crystal & space group & functional & visible transmittance T_vis at a film thickness of 10 nm [%] \\
\hline
Ca7Ni10 & No. 166 & ML-r²SCAN & 34.9 \\
IrScZr & No. 63 & ML-r²SCAN & 23.8 \\
La2Zn6SiPd3 & P-6m2 & ML-r²SCAN & 29.9 \\
B3Ge3V10 & No. 42 & ML-r²SCAN & 21.3 \\
CaIr2Si2Sr & No. 99 & ML-r2SCAN+rVV10 & 37.6 \\
YScCuAg & P4mm & ML-r²SCAN & 50.2 \\
Dy2Fe2In & No. 65 & ML-r²SCAN & 27.1 \\
Al2HfRh3 & No. 123 & ML-r²SCAN & 26.5 \\
Ti2Ir3Ag & P4/mmm & ML-r²SCAN & 14.5 \\
C4Gd3Ti3Zn2 & No. 164 & ML-r²SCAN & 33.7 \\
Cu2Hf2NiPdRe2 & No. 115 & ML-r²SCAN & 21.2 \\
Sc3Ti & No. 44 & ML-r²SCAN & 22.2 \\